Machine-learning estimates, not calculations

Crystal & Method & Work of separation [J m-2] \\
\hline
F-43m GaN(110) on Fm-3m HfO2(110) & ML-predicted r2SCAN+rVV10 & 1.72 \\